Estimates, from a fitted model

For each compound: ML-estimated Debye temperature [K]; ML-estimated total thermal conductivity [W/(m K)]; ML-estimated bulk modulus [gigapascals]; ML-estimated heat of formation [eV/atom]
AgP, 240, 1.42, 65, -0.02
Nb₁.₁₄Mn₁.₈₆ (No. 227), 400, 7.8, 170, -0.14
I4mm TbPtGe3, 270, 16.0, 110, -0.73
Lu₀.₉₂Y₀.₀₈CuAs₂, 230, 16.5, 90, -0.82
Ca₀.₇₉Sr₀.₂₁Pd₃P, 240, 15.9, 120, -0.85
YHfGe, 280, 10.8, 90, -0.79
Cs₃In₂Sb₃, 120, 0.98, 16, -0.45
LiSi₀.₂Bi₀.₈, 170, 10.2, 34, -0.41
La₃Pr(GaP)₈, 330, 2.48, 74, -0.91
K4Zn7Sn2, 220, 2.91, 27, -0.18
YFeSe2, 230, 1.68, 60, -1.36
Cs₂Ge₂O₅ (No. 14), 230, 1.60, 32, -2.03
Sr₃Ta₂ZnO₉, 360, 2.32, 150, -3.14
LaAlN, 380, 13.7, 90, -1.18
Cs₉Al₇Sb₆As₄, 150, 1.18, 20, -0.59
Rb₂InI₂Cl₃, 120, 0.495, 12, -1.53
Sn₀.₉₇Ge₀.₀₃Co₃N, 310, 7.4, 180, -0.12
CeW2Ge2, 270, 6.3, 140, -0.39
HoPdPb, 210, 12.4, 100, -0.81
CaAs₂Ru₂, 310, 21.3, 80, -0.67
Ta3W7, 340, 98, 280, -0.08
Mn1.4Al0.6, 490, 12.9, 120, -0.23
ZnHg₂F, 120, 27.1, 47, -0.73
Nd₂Ge₁.₇₉Al₀.₅O₃.₅N₄.₂₁, 440, 3.36, 120, -1.75